Estimated by a model fitted to DFT

We ran estimated HSE06 on copper at a silicon site paired with yttrium replacing a silicon atom in sinoite (Si2N2O) and found that its binding energy (positive if they attract) (between neutral defects) is 1.03 eV.
When one As atom in place of a host O atom with a vacancy on the Zr sublattice as its nearest neighbour in monoclinic ZrO2 is calculated with ML-predicted HSE06, the binding energy (positive if they attract) (As_O(+1) + v_Zr(-4) → As_O–v_Zr(-3)) is 3.02 eV.
We ran ML-HSE06 on a Ga-for-B substitution next to the vanadium interstitial in h-boron nitride and found that its binding energy (positive means attraction) for neutral pair from neutral constituents is 2.37 eV.
We ran ML-HSE06 on interstitial Cu next to interstitial H in diamond and found that its energy gain upon Cu_i(+1) + H_i(+1) → Cu_i–H_i(+2) is -0.75 eV.
When Mg in place of one Ti atom next to Zn replacing a Ti atom in rutile TiO2 is calculated with surrogate HSE06, the binding energy (positive if they attract) (between neutral defects) is 0.59 eV.
We ran surrogate HSE06 on substitutional La on the Zn sublattice paired with a Zn interstitial in wurtzite ZnO and found that its complex binding energy, La_Zn(+1) + Zn_i(+2) → La_Zn–Zn_i(+3) is -0.86 eV.
We ran estimated HSE06 on the C_Sc-Mn_i complex in bixbyite Sc2O3 and found that its fixed-charge binding energy for C_Sc(+1) + Mn_i(+4) → C_Sc–Mn_i(+5) is 0.78 eV.
When In at a site normally held by Ge immediately neighbouring a single Sn atom replacing Ge in rutile GeO2 is calculated with ML-predicted HSE06, the binding energy for In_Ge(+1) + Sn_Ge(0) → In_Ge–Sn_Ge(+1) is -0.03 eV.
We ran ML-estimated HSE06 on a Fe atom at an interstitial site next to a H atom at an interstitial site in wurtzite AlN and found that its pair binding energy at total charge 0 is 1.22 eV.
When interstitial Cr as a nearest neighbour of the Be_Si substitutional defect in 4H-SiC [P63mc] is calculated with ML-estimated HSE06, the neutral-state association energy is 5.29 eV.
When an Al_Ga substitution paired with Lu substituting for Ga in crystalline InGaZnO4, with Ga and Zn ordered in rows is calculated with ML-estimated HSE06, the binding energy of the +1 complex is 0.08 eV.
We ran ML-estimated HSE06 on the S_O-Ni_i complex in HfO2 [Pca21] and found that its binding energy for S_O(0) + Ni_i(-2) → S_O–Ni_i(-2) is 0.78 eV.